A fitted model's guesses for real and hypothetical materials.

According to ML-r²SCAN, Sc₄Pd₆C₉ in C2/m, No. 12 has a formation energy of -0.33 eV/atom. According to ML-r²SCAN, In15GaSn12Au2 in C2/m has a formation energy of 0.04 eV/atom. At the ML-r²SCAN+rVV10 level, La₂HgS₄ in C2/m, No. 12 shows a formation energy of -1.82 eV/atom. According to ML-r²SCAN, cubic perovskite CsMgF₃ has a formation energy of -3.44 eV/atom. According to ML-r²SCAN+rVV10, TiNbPO₆F₂ in P3̄m1, No. 164 has a formation energy of -2.97 eV/atom. According to ML-r²SCAN, Y₂Sc₉AgS₃ in Pnma, No. 62 has a formation energy of -0.88 eV/atom. At the ML-r²SCAN level, CsSrAsO4·8H2O in I41md shows a formation energy of -1.34 eV/atom. According to ML-r²SCAN+rVV10, CdZn₂PBr₃ in Pm, No. 6 has a formation energy of -0.75 eV/atom. According to ML-r²SCAN, Co₄Sc₃GaS₄O₁₆ in P2, No. 3 has a formation energy of -2.03 eV/atom. At the ML-r²SCAN level, TiNbSbO₆ in P2₁/c, No. 14 shows a formation energy of -2.63 eV/atom. At the ML-r²SCAN level, BaIn₄CuBi₂ in Fdd2, No. 43 shows a formation energy of -0.25 eV/atom. At the ML-r²SCAN level, MgMn₂Zn₁₂Ni₁₀Au₅ in Pmmm, No. 47 shows a formation energy of -0.23 eV/atom.